Output of a DFT surrogate for possibly hypothetical materials (not first-principles results)

formula  space group  system  method  remark  result
In$_{0.375}$Ga$_{0.625}$As/In$_{0.1875}$Ga$_{0.8125}$As$_{0.5}$P$_{0.5}$ interface on InP(110)  -  -  ML-HSE06 with spin–orbit coupling  this method failed a lab check  valence band step from In$_{0.1875}$Ga$_{0.8125}$As$_{0.5}$P$_{0.5}$ to In$_{0.375}$Ga$_{0.625}$As 0.1 eV
rhombohedral La$_{3}$AsTe$_{3}$  R3c, rhombohedral  lanthanum vacancy (V$_{La}$)  ML-r²SCAN with HSE06 band edges  further charges may be stable  (1+/0) thermodynamic transition level above the valence band edge 0.2 eV
Mg2Se3O8  C2/c  -  ML-r²SCAN  -  valence-band hole effective mass 6 m_e
rhombohedral Sb  R-3m, rhombohedral  dilute Ru dopant  ML-r²SCAN+rVV10  -  heat of solution with respect to the pure elemental solute 1.3 eV
orthorhombic Mg$_{2}$Ge  Pnma, orthorhombic  interstitial magnesium diffusion, path: the easiest  ML-r²SCAN on a learned potential's paths  -  barrier height for migration 0.2 eV
Fd-3m Mg2GeO4(111) on P3m1 CuScS2(11-20)  -  -  ML-r²SCAN+rVV10  this method failed a lab check  work of separation 1.9 J/m^2
SrPt4  Imma  -  ML-r²SCAN  -  intrinsic resistivity at 300 K 25 μΩ cm
triclinic Li$_{2}$N$_{3}$S$_{3}$  P-1, triclinic  -  ML-r²SCAN  without LO-TO splitting  top zone-centre optical mode 1684 cm^-1
hexagonal Au$_{3}$AlS$_{4}$  P6$_{3}$/mmc, hexagonal  neutral sulfur vacancy (V$_{S}$), S-rich growth conditions  ML-r²SCAN  -  ΔE$_{f}$ 1.2 eV
TlAg31O16N16S8  P1  -  an ML model of an optimally tuned hybrid with spin-orbit coupling  -  estimated band gap 1.8 eV
Sb in Au at 500 K  -  -  ML-r²SCAN  -  Gibbs free energy of grain boundary segregation -0.4 eV
ZrNbVO6  C2/m  -  ML-r²SCAN  -  estimated band gap 0.7 eV